Neural-network predictions (not simulated directly)

| Crystal | Space group | Functional | Result |
|---|---|---|---|
| K2MgAl4CuAg7 | P-3 | ML-r2SCAN | plasma frequency 5.1 eV |
| LaIr2GaGe | P4/nmm | ML-r2SCAN | plasma frequency 3.9 eV |
| Bi2Ge3Te6 | R3m | ML-r²SCAN+rVV10 | plasma frequency 0.8 eV |
| Cu3Ni9Se4S8 | P63/mmc | ML-r2SCAN | plasma frequency 2.0 eV |
| ZrBe5 | P6/mmm | ML-r2SCAN | plasma frequency 4.0 eV |
| LaY4Al5 | P4/mmm | ML-r2SCAN | plasma frequency 3.2 eV |
| Ta2Nb3Ni2 | R-3m | ML-r2SCAN | plasma frequency 3.5 eV |
| Sr3Y4Ag | P4/mmm | ML-r2SCAN | plasma frequency 2.0 eV |
| Zr5Ta2V2Zn3 | P4/mmm | ML-r2SCAN | plasma frequency 2.6 eV |
| Ti3FeCo4 | P4/mmm | ML-r2SCAN | plasma frequency 3.8 eV |
| ScTiPd2 | Fm-3m | ML-r2SCAN | plasma frequency 4.7 eV |
| RuIn6Ga2 | C2/m | ML-r2SCAN | plasma frequency 4.6 eV |
| Eu7In14CoNi7Pb | Imm2 | ML-r2SCAN | plasma frequency 2.1 eV |
| Sr2Cr2SiSnAs4 | C2/m | ML-r2SCAN | plasma frequency 2.1 eV |
| HfMnGe | P-62m | ML-r2SCAN | plasma frequency 2.2 eV |
| K6SCl | Pm | ML-r2SCAN | r2SCAN plasma frequency 2.4 eV |
| HfIr4Sn6 | I-42m | ML-r2SCAN | plasma frequency 2.9 eV |
| ScPdAu4 | C2/m | ML-r2SCAN | plasma frequency 4.9 eV |
| Ce5Mg41 | I4/m | ML-r2SCAN | plasma frequency 2.3 eV |
| CaPd4InSn2 | R-3m | ML-r2SCAN | plasma frequency 6.0 eV |
| Tb2Th2Sc5C3 | Amm2 | ML-r2SCAN | plasma frequency 1.9 eV |
| LaCa4Ag5 | P-6m2 | ML-r2SCAN | plasma frequency 3.6 eV |
| CuAs3O8 | Immm | ML-r²SCAN, from the Fermi surface | average plasma frequency ωp 1.4 eV |
| Ti6Nb4SiSn6B | P63/mcm | ML-r2SCAN | plasma frequency 2.2 eV |